Learned estimates of DFT results for real and hypothetical materials (not calculations):

When a film of Au(001) on scheelite-type CaWO4(112) is calculated with ML-r2SCAN+rVV10 (remark: this method failed a lab check), the W_sep is 0.52 J/m^2.

When a film of NiAl(110) on rock salt-type VN(110) is calculated with ML-r2SCAN+rVV10 (remark: this method failed a lab check), the W_sep is 3.03 J/m^2.

When Rh(111) on N-ended MoN(11−20) (δ-MoN structure) is calculated with ML-r2SCAN+rVV10 (remark: this method failed a lab check), the W_sep is 2.57 J/m^2.

We ran ML-r2SCAN+rVV10 on a film of Mg(0001) on zircon-type YVO4(110) (remark: this method failed a lab check) and found that its W_sep is 0.91 J/m^2.

We ran ML-r2SCAN+rVV10 on a film of CuZn(110) on orthorhombic perovskite-type NaTaO3(120) (remark: this method failed a lab check) and found that its W_sep is 0.60 J/m^2.

When Be(0001) on MoB(112) (α-MoB structure) is calculated with ML-r2SCAN+rVV10 (remark: this method failed a lab check), the W_sep is 3.51 J/m^2.

When a film of Pt(001) on β-YF3-type YF3(001) is calculated with ML-r2SCAN+rVV10 (remark: this method failed a lab check), the W_sep is 0.71 J/m^2.

We ran ML-r2SCAN+rVV10 on a film of Co(0001) on δ-MoN-type MoN(0001) (remark: this method failed a lab check) and found that its W_sep is 3.54 J/m^2.

When a film of TiAl(101) on Nb-terminated 211 MAX-type Nb2AlC(0001) is calculated with ML-r2SCAN+rVV10 (remark: this method failed a lab check), the W_sep is 4.37 J/m^2.

We ran ML-r2SCAN+rVV10 on Ta(110) on La-ended La2SiO5(010) (X1 oxyorthosilicate structure) (remark: this method failed a lab check) and found that its W_sep is 1.49 J/m^2.

We ran ML-r2SCAN+rVV10 on a film of In(101) on β-YF3-type YF3(010) (remark: this method failed a lab check) and found that its W_sep is 0.27 J/m^2.

We ran ML-r2SCAN+rVV10 on a film of Pt(111) on TiO2(001) (anatase type) (remark: this method failed a lab check) and found that its W_sep is 1.19 J/m^2.

When a film of Au(001) on CuAl2-type Ni2B(112) is calculated with ML-r2SCAN+rVV10 (remark: this method failed a lab check), the W_sep is 2.99 J/m^2.

When La(001) on ReB2(10−10) (rhenium diboride structure) is calculated with ML-r2SCAN+rVV10 (remark: this method failed a lab check), the W_sep is 3.67 J/m^2.

When W(110) on ZnF2(110) (rutile structure) is calculated with ML-r2SCAN+rVV10 (remark: this method failed a lab check), the W_sep is 1.07 J/m^2.

When a film of CuPd(110) on FeB-type HfSi(210) is calculated with ML-r2SCAN+rVV10 (remark: this method failed a lab check), the W_sep is 3.65 J/m^2.